Estimated by a model fitted to DFT

According to estimated r2SCAN, K migration by the vacancy mechanism in SiC (P63mc) (4H, on C's site, paired with a vacancy of C, charge +1) has a migration barrier of 4.15 eV.
According to surrogate HSE06, Lu on Si's site next to interstitial Cr in α-quartz SiO2 (P3221) has a binding energy for E_F at the VBM (isolated defects minus complex) of 0.63 eV.
At the estimated HSE06 level, a pair made of arsenic substituting for oxygen and magnesium substituting for hafnium (As_O–Mg_Hf) in m-hafnia shows a binding energy for As_O (q = +5) + Mg_Hf (q = 0) ⇌ (As_O–Mg_Hf) (q = +5) (isolated defects minus complex) of 3.96 eV.
At the surrogate HSE06 level, a pair made of strontium substituting for gallium and a gallium vacancy (Sr_Ga–V_Ga) in gallium(III) nitride (GaN) shows a binding energy for Sr_Ga (q = -1) + V_Ga (q = -3) ⇌ (Sr_Ga–V_Ga) (q = -4) (isolated defects minus complex) of -0.55 eV.
According to estimated HSE06, Al on Hf's site next to In on Si's site in HfSiO4 (I41/amd) has a binding energy for neutral pair from neutral constituents (isolated defects minus complex) of 1.27 eV.
According to surrogate HSE06, a pair made of boron substituting for aluminum and zirconium substituting for aluminum (B_Al–Zr_Al) in α-aluminum oxide (R-3c) has a binding energy for neutral pair from neutral constituents (isolated defects minus complex) of 0.68 eV.
At the ML-predicted HSE06 level, a pair made of strontium substituting for gallium and tungsten substituting for gallium (Sr_Ga–W_Ga) in gallium(III) arsenide (GaAs) shows a binding energy for E_F at the VBM (isolated defects minus complex) of 0.77 eV.
According to estimated HSE06, Ti on Al's site next to interstitial Li in wurtzite AlN (P63mc) has a binding energy for Ti_Al (q = +1) + Liᵢ (q = +1) ⇌ (Ti_Al–Liᵢ) (q = +2) (isolated defects minus complex) of -0.47 eV.
According to estimated HSE06, interstitial chromium (Crᵢ) diffusion in disilicon dinitride oxide (Si₂N₂O) (Cmc2₁) (orthorhombic, neutral charge state) has a migration barrier of 0.53 eV.
At the ML-r2SCAN level, interstitial sulfur (Sᵢ) diffusion in zirconium dioxide (ZrO₂) (P4₂/nmc) (tetragonal, 2+ charge state) shows a migration barrier of 1.36 eV.
According to surrogate HSE06, interstitial bromine (Brᵢ) diffusion in stannic oxide (SnO₂) (P4₂/mnm) (rutile, 1+ charge state) has a migration barrier of 0.55 eV.
According to ML-HSE06, a pair made of chlorine at a substitutional site and selenium at a substitutional site (Cl_Si–Se_Si) in silicon (Si) has a binding energy for Cl_Si (q = +1) + Se_Si (q = 0) ⇌ (Cl_Si–Se_Si) (q = +1) (isolated defects minus complex) of 2.46 eV.
According to surrogate HSE06, a pair made of beryllium substituting for titanium and indium substituting for titanium (Be_Ti–In_Ti) in rutile titania (remark: shallow levels aren't counted) has an acceptor level (−1/0) above E_v of 0.49 eV.
At the ML-r2SCAN level, interstitial molybdenum (Moᵢ) diffusion in germania (GeO₂) (P4₂/mnm) (rutile, 4+ charge state) shows a migration barrier of 1.83 eV.
At the ML-estimated HSE06 level, a pair made of germanium substituting for magnesium and strontium substituting for magnesium (Ge_Mg–Sr_Mg) in magnesia (MgO) shows a binding energy for neutral pair from neutral constituents (isolated defects minus complex) of 0.21 eV.
At the surrogate HSE06 level, a pair made of aluminum substituting for boron and oxygen substituting for nitrogen (Al_B–O_N) in h-boron nitride shows a binding energy for E_F at the VBM (isolated defects minus complex) of 1.15 eV.